Estimates for ideal, clean interfaces

1. NbAs(001) (I4$_1$md) on Na$_2$O(111) (Fm-3m): ML-estimated r²SCAN+rVV10 (remark: this method failed a lab check: work of separation) work per unit area to separate the interface into two free surfaces 1.58 J m-2
2. Sr(001) on rock salt-structured NbN(110): ML-estimated r²SCAN+rVV10 (remark: this method has passed no lab check, and failed one on pairs that react) reversible work per unit area to separate the interface into two free surfaces 2.31 J m-2
3. ThRh$_3$(100) (Pm-3m) on ZnIn$_2$Te$_4$(100) (I-4): ML-estimated r²SCAN+rVV10 (remark: this method failed a lab check: work of separation) work per unit area to separate the interface into two free surfaces 2.61 J m-2
4. PtCoO$_2$(0001) (R-3m) on GdScO$_3$(110) (Pnma): ML-estimated r²SCAN+rVV10 (remark: this method failed a lab check: work of separation) work per unit area to separate the interface into two free surfaces 2.63 J m-2
5. SrPd$_2$(110) (Fd-3m) on Sc$_3$InN(110) (Pm-3m): ML-estimated r²SCAN+rVV10 work per unit area to separate the interface into two free surfaces 2.6 J m-2
6. Pt$_2$Ge(10-10) (P-62m) on Hf(10-11) (P6$_3$/mmc): ML-estimated r²SCAN+rVV10 work per unit area to separate the interface into two free surfaces 4.78 J m-2
7. Im-3m Na(100) on Pnnm RuSb2(110): ML-estimated r²SCAN+rVV10 (remark: this method failed a lab check: work of separation) work per unit area to separate the interface into two free surfaces 1.18 J m-2
8. Pnma CaTiO3(001) on P21/c Ba2TiO4(10-1): ML-estimated r²SCAN+rVV10 work per unit area to separate the interface into two free surfaces 1.21 J m-2
9. Ni$_3$C(10-14) (R-3c) on SrHg(100) (Pm-3m): ML-estimated r²SCAN+rVV10 work per unit area to separate the interface into two free surfaces 2.79 J m-2
10. TaSb$_2$(20-1) (C2/m) on NbB(111) (Cmcm): ML-estimated r²SCAN+rVV10 work per unit area to separate the interface into two free surfaces 2.3 J m-2
11. Fm-3m Rh(100) on Pn-3m Ag2O(100): ML-estimated r²SCAN+rVV10 (remark: this method failed a lab check: work of separation) work per unit area to separate the interface into two free surfaces 3.2 J m-2
12. Ca(100) (Fm-3m) on Cr$_3$C$_2$(001) (Pnma): ML-estimated r²SCAN+rVV10 work per unit area to separate the interface into two free surfaces 2.08 J m-2
13. NiB(110) (Cmcm) on TaRu(101) (P4/mmm): ML-estimated r²SCAN+rVV10 work per unit area to separate the interface into two free surfaces 4.53 J m-2
14. PrPt$_2$(110) (Fd-3m) on KPrO$_2$(10-14) (R-3m): ML-estimated r²SCAN+rVV10 (remark: this method failed a lab check: work of separation) work per unit area to separate the interface into two free surfaces 1.1 J m-2
15. Pm-3m ThTe(100) on Pnma Sb2Se3(100): ML-estimated r²SCAN+rVV10 (remark: this method failed a lab check: work of separation) work per unit area to separate the interface into two free surfaces 3.38 J m-2
16. TaS$_3$(10-2) (P2$_1$/m) on Ca$_4$Sb$_2$O(001) (I4/mmm): ML-estimated r²SCAN+rVV10 (remark: this method failed a lab check: work of separation) work per unit area to separate the interface into two free surfaces 0.39 J m-2